Machine-learning estimates, not calculations

One O atom in place of a host C atom as a nearest neighbour of an interstitial Li atom in diamond was studied in ML-HSE06 (remark: shallow levels aren't counted), where its transition level above valence band (+2/+1) equals 0.21 eV.

A complex of Mo substituting for Ga and an extra, interstitial Co atom in wurtzite GaN was studied in ML-predicted HSE06, where its binding energy (positive if they attract) (Mo_Ga(+2) + Co_i(+1) → Mo_Ga–Co_i(+3)) equals -0.84 eV.

Within ML-HSE06, a complex of nitrogen substituting for oxygen and an oxygen interstitial in alpha-quartz SiO2 (remark: shallow levels aren't counted) is found to have a 0/-1 thermodynamic level (from VBM) of 3.78 eV.

One Cl atom in an interstitial position as a nearest neighbour of substitutional Si on the C site in 4H-SiC was studied in ML-predicted HSE06, where its binding energy in the neutral charge state equals 0.62 eV.

Interstitial As, q = +1 in Al2O3 in C2/m (θ-phase) was studied in ML-HSE06, where its migration barrier equals 0.45 eV.

Li on Zn's site next to Zr on Zn's site in wurtzite ZnO was studied in ML-estimated HSE06, where its equilibrium binding energy at the valence band's top equals 0.98 eV.

Within ML-predicted r2SCAN, mobile interstitial N in the -3 charge state in CdTe (zinc-blende) is found to have a migration barrier of 1.32 eV.

Within estimated r2SCAN, Sb_C + V_C complex in TiC in Fm-3m (rock-salt) is found to have a migration barrier of 5.08 eV.